To the reader: each result here is what a machine-learned model estimates the named functional would give, not a calculation or measurement. Some random noise has been added.

The ML-r2SCAN value of the dopant segregation energy for a single Se atom replacing Ge at the buried interface of Ti2Ga3 (relaxed from COD 1522704)-covered germanium (111) (remark: an idealized interface) is -2.41 eV.
ML-r2SCAN+rVV10 predicts the impurity-modified work of separation for iridium (111) on wurtzite-structured gallium nitride (10-10) with Cr at an areal density of 4.1 nm^-2 between them (remark: this method failed its lab check) to be 2.87 J/m^2.
ML-r2SCAN predicts the interfacial segregation energy for the Al_Si substitutional defect at the plane of contact between copper and silicon (110) (remark: an idealized interface) to be -0.8 eV.
For the interfacial work of separation (both surfaces relaxed, impurity retained by the one that binds it more strongly) of the rhodium (001)/fluorite-structured calcium fluoride (111) interface with Al at 0.27 monolayer coverage (remark: this method failed a lab check: a work of adhesion's change between two substrates), ML-r2SCAN+rVV10 yields about 0.55 J/m^2.
ML-HSE06 predicts the binding energy (cost of moving the two defects far apart, all species neutral) for 1L-MoSe2 containing an added S atom on top of the layer and an added Zr atom on top of the layer as nearest neighbours to be 2.65 eV.
For an Au interstitial defect adjacent to a Pd atom occupying a Si lattice site in zinc-blende Si0.5Ge0.5 (F-43m, modeled as an ordered alloy), the pair binding energy (positive = bound) for neutral defects at the ML-HSE06 level of theory is 1.48 eV.
